Estimates for ideal, clean interfaces

ML-r2SCAN+rVV10 predicts that hexagonal AuSn (10-10) covered by cubic Rh (111) has a work of separation of 2.62 J/m². ML-r2SCAN+rVV10 predicts that Fd-3m Y2Ti2O7(110) on Pm-3m CsBr(110) has a work of separation of 0.45 J/m². ML-r2SCAN+rVV10 predicts that tetragonal WB (001) covered by orthorhombic ZrSi (010) has a work of separation of 3.69 J/m². ML-r2SCAN+rVV10 predicts that tetragonal InBi (001) covered by monoclinic Ta2Se3 (10-1) has a work of separation of 0.37 J/m². ML-r2SCAN+rVV10 gives trigonal CaCd2Sb2 (0001) covered by cubic YPt3 (100) (remark: this method failed a lab check: work of separation) a work of separation of 2.28 J/m². ML-r2SCAN+rVV10 gives rhombohedral TeO3 (01-12) covered by cubic Cu (100) (remark: this method failed a lab check: work of separation) a work of separation of 3.35 J/m². ML-r2SCAN+rVV10 gives cubic Pd13Te3 (111) covered by W (110) (Im-3m) a work of separation of 4.3 J/m². ML-r2SCAN+rVV10 gives Nb (110)/ThO2 (111) (remark: this method failed a lab check: a work of adhesion's change between two substrates) a work of separation of 1.5 J/m². ML-r2SCAN+rVV10 gives R-3m Bi3Se4(0001) on R-3m Sb2Te2Se(0001) (remark: this method failed a lab check: work of separation) a work of separation of 0.29 J/m². ML-r2SCAN+rVV10 gives Pm-3m LaAlO3(110) on Pm-3m KZnF3(100) a work of separation of 1.37 J/m². ML-r2SCAN+rVV10 predicts that orthorhombic Pd3S (001) covered by tetragonal IrO2 (100) has a work of separation of 2.16 J/m². ML-r2SCAN+rVV10 predicts that tetragonal ZrO2 (001) covered by cubic K3AuO (110) has a work of separation of 0.46 J/m². ML-r2SCAN+rVV10 predicts that Al (001)/YTaO4 (010) (remark: this method failed a lab check: a work of adhesion's change between two substrates) has a work of separation of 0.67 J/m². ML-r2SCAN+rVV10 gives tetragonal WSi2 (110) covered by tetragonal Hf3Ge2 (111) a work of separation of 3.78 J/m². ML-r2SCAN+rVV10 predicts that orthorhombic Bi2TeO5 (100) covered by cubic Fe (110) (remark: this method failed a lab check: work of separation) has a work of separation of 2.07 J/m². ML-r2SCAN+rVV10 predicts that P4/mmm NbIr(110) on P4/nmm BiOBr(001) (remark: this method failed a lab check: work of separation) has a work of separation of 0.84 J/m². ML-r2SCAN+rVV10 predicts that Au (001)/B-terminated TiB2 (0001) (remark: this method has passed no lab check, and failed one on pairs that react) has a work of separation of 2.94 J/m². ML-r2SCAN+rVV10 gives trigonal SrMg2Sb2 (10-11) covered by hexagonal InN (10-10) a work of separation of 1.15 J/m². ML-r2SCAN+rVV10 gives cubic IrSb3 (110) covered by orthorhombic P (010) a work of separation of 1.07 J/m². ML-r2SCAN+rVV10 gives cubic HfRu (110) covered by orthorhombic SrRuO3 (100) a work of separation of 3.48 J/m². ML-r2SCAN+rVV10 gives trigonal PtSe2 (0001) covered by hexagonal Hf (10-11) a work of separation of 2.39 J/m². ML-r2SCAN+rVV10 predicts that hexagonal WSe2 (0001) covered by trigonal Ba5Ta4O15 (0001) has a work of separation of 0.38 J/m². ML-r2SCAN+rVV10 gives Fm-3m Al(100) on P63/mmc Ti(0001) a work of separation of 3.77 J/m². ML-r2SCAN+rVV10 predicts that orthorhombic HfSi (001) covered by hexagonal RhTe (10-10) has a work of separation of 1.87 J/m². ML-r2SCAN+rVV10 gives Sb(0001) on PdSi(011) (MnP structure) (remark: this method has passed no lab check, and failed one on pairs that react) a work of separation of 0.92 J/m². ML-r2SCAN+rVV10 gives P-31m Ta2N(10-10) on I4/mcm Mo5Si3(101) a work of separation of 4.91 J/m². ML-r2SCAN+rVV10 gives rhombohedral Ni3Se2 (01-12) covered by cubic PdCu3 (110) a work of separation of 1.89 J/m². ML-r2SCAN+rVV10 predicts that cubic LaMg2 (111) covered by cubic Cu (111) has a work of separation of 2.53 J/m². ML-r2SCAN+rVV10 predicts that Pd(111) on PbO(001) (litharge structure) (remark: this method failed a lab check: a work of adhesion's change between two substrates) has a work of separation of 1.32 J/m². ML-r2SCAN+rVV10 predicts that Pmmn Ag3Sn(100) on Pmmn Cu3Ge(100) has a work of separation of 1.92 J/m². ML-r2SCAN+rVV10 predicts that cubic IrAs3 (110) covered by tetragonal Nb5Si3 (110) (remark: this method failed a lab check: work of separation) has a work of separation of 3.66 J/m². ML-r2SCAN+rVV10 predicts that cubic SrTiO3 (100) covered by orthorhombic SrZrO3 (101) has a work of separation of 3.07 J/m².